Machine-learning estimates, not calculations

diamond cubic Si, 1NN complex of a single Mg atom replacing Si with a single In atom replacing Si; estimated HSE06 (remark: shallow levels aren't counted); 0/-1 level relative to the VBM: 0.56 eV
alpha-Al2O3 (R-3c), carbon on the aluminum site paired with a K_Al substitution; ML-estimated HSE06 (remark: shallow levels aren't counted); thermodynamic charge transition level (-2/-3) from the valence band: 5.83 eV
h-BN (P63/mmc), single C interstitial immediately neighbouring one Ge atom in place of a host B atom; ML-HSE06 (remark: shallow levels aren't counted); thermodynamic -1/-3 level above the valence band: 5.43 eV
wurtzite AlN, nearest-neighbour pair of Na substituting for Al and Ca substituting for Al; estimated HSE06 (remark: shallow levels aren't counted); energy of the -2/-3 transition above the valence band top: 2.51 eV
α-quartz SiO2, S on O's site next to interstitial Si; ML-HSE06 (remark: shallow levels aren't counted); 0/-1 level, VBM-referenced: 6.29 eV
β-Ga2O3 (C2/m), C_Ga-C_O pair; surrogate HSE06 (remark: shallow levels aren't counted); transition level above valence band (+5/+3): 1.77 eV
hafnon, HfSiO4, substitutional Cu on the Hf site next to an extra K atom between lattice sites; estimated HSE06 (remark: shallow levels aren't counted); transition level above valence band (+1/0): 0.38 eV
bulk 2H-MoS2, Ti_Mo substitution beside a Mo atom occupying a S site; estimated HSE06 (remark: shallow levels aren't counted); transition level above valence band (-1/-2): 1.29 eV
Hf0.5Zr0.5O2 in hafnia's polar orthorhombic form, with Hf and Zr in alternate (001) planes, germanium atom occupying a zirconium site next to tantalum in place of one hafnium atom; ML-estimated HSE06 (remark: shallow levels aren't counted); energy of the -3/-5 transition above the valence band top: 5.37 eV
B4 ZnO, Al_Zn-N_i complex; ML-HSE06 (remark: shallow levels aren't counted); thermodynamic charge transition level (+2/+1) from the valence band: 0.35 eV
zinc-blende GaAs, Sn_Ga substitutional defect with Be at an interstitial site as its nearest neighbour; ML-HSE06 (remark: shallow levels aren't counted); transition level above valence band (+3/+1): 0.57 eV
zinc-blende GaP, nitrogen on the phosphorus site paired with a Li_i interstitial; ML-HSE06 (remark: shallow levels aren't counted); thermodynamic charge transition level (+1/-1) from the valence band: 2.13 eV
InGaZnO4 (P2/m), nearest-neighbor pair of a vacancy on the Ga site and Mn replacing an In atom, an ordered alloy; ML-predicted HSE06 (remark: shallow levels aren't counted); -2/-3 level relative to the VBM: 2.01 eV
hexagonal La2O3, Ni at a site normally held by La as a nearest neighbour of the F-on-O substitution; ML-estimated HSE06 (remark: shallow levels aren't counted); E(0/-1) − E_VBM: 3.98 eV
wurtzite GaN, Cd-on-Ga substitution and interstitial C side by side; surrogate HSE06 (remark: shallow levels aren't counted); ε(0/-1) referenced to the valence band edge: 2.47 eV
wurtzite BeO (P63mc), Ge on Be's site next to interstitial H; ML-HSE06 (remark: shallow levels aren't counted); +3/+1 charge-state transition energy above the VBM: 3.04 eV
monoclinic ZrO2, Cl_O-Lu_Zr pair; ML-predicted HSE06 (remark: shallow levels aren't counted); transition level for +2/0 relative to the VBM: 0.78 eV
monoclinic HfO2 (P21/c), Li occupying one Hf site as a nearest neighbour of the Mg-on-Hf substitution; ML-predicted HSE06 (remark: shallow levels aren't counted); transition level above valence band (0/-1): 1.05 eV
In0.5Ga0.5As, with In and Ga in alternate (001) planes (the real alloy is mostly random), first-neighbour pair formed by one Zn atom in place of a host Ga atom and Lu at a site normally held by Ga; ML-HSE06 (remark: shallow levels aren't counted); ε(0/-1) − E_V: 0.06 eV
orthorhombic Si2N2O, Mn_Si-Zr_Si pair; ML-HSE06 (remark: shallow levels aren't counted); 0/-1 ionization level above the VBM: 2.55 eV
rutile GeO₂, pair made of Ge-site Nb and vanadium in an interstitial position; ML-predicted HSE (remark: shallow levels aren't counted); (4+/3+) defect level above the top of the valence band: 1.57 eV
fluorite CaF2, N on F's site next to Y on Ca's site; surrogate HSE06 (remark: shallow levels aren't counted); transition level above valence band (0/-1): 4.52 eV
C (Fd-3m), substitutional Cl on the C site as a nearest neighbour of the O_C substitutional defect; ML-HSE06 (remark: shallow levels aren't counted); transition level above valence band (0/-1): 3.74 eV
AlAs, pair made of a substitutional fluorine impurity at the arsenic site and interstitial vanadium; ML-estimated HSE (remark: shallow levels aren't counted); transition level above valence band (0/-1): 1.63 eV
periclase (MgO), boron in place of one magnesium atom paired with barium replacing a magnesium atom; estimated HSE06 (remark: shallow levels aren't counted); transition level above valence band (0/-1): 6.03 eV
4H-SiC, substitutional Mo on the C sublattice beside Ca in place of one C atom; ML-estimated HSE06 (remark: shallow levels aren't counted); +1/0 ionization level above the VBM: 1.51 eV
zircon, ZrSiO4, Al on Zr's site next to Ga on O's site; estimated HSE06 (remark: shallow levels aren't counted); +2/0 thermodynamic level (from VBM): 3.17 eV
diamond-cubic Ge (Fd-3m), complex of Fe at an interstitial site and S at a site normally held by Ge at nearest-neighbour separation; surrogate HSE06 (remark: shallow levels aren't counted); +1/0 thermodynamic level (from VBM): 0.51 eV
zinc-blende SiGe, As on Si's site next to C on Ge's site, an ordered alloy; ML-HSE06 (remark: shallow levels aren't counted); +1/0 level, VBM-referenced: 0.68 eV
anatase TiO2 (I41/amd), In-on-Ti substitution with P occupying one O site as its nearest neighbour; ML-HSE06 (remark: shallow levels aren't counted); transition level above valence band (+6/+4): 1.87 eV
β-Si3N4, Na_Si substitution paired with substitutional silicon on the nitrogen sublattice; ML-predicted HSE06 (remark: shallow levels aren't counted); transition level above valence band (+3/+2): 0.98 eV
bixbyite In2O3 (Ia-3), V_In-Cr_i pair; ML-predicted HSE06 (remark: shallow levels aren't counted); +3/+1 charge-state transition energy above the VBM: 0.66 eV